## In2MgGeAs4 (I-42m)
ML-HSE06 with spin-orbit coupling where it matters, over all directions results
average electron effective mass: 0.073 m_0

## SbTeS (P-1)
ML-r²SCAN+rVV10 results
average electron effective mass: 0.242 m_0

## TlGaCsF6 (R-3m)
ML-r²SCAN+U results
average electron effective mass: 1.93 m_0

## Ag3AuTe2 (R32)
ML-r2SCAN meta-GGA results
average electron effective mass: 0.220 m_0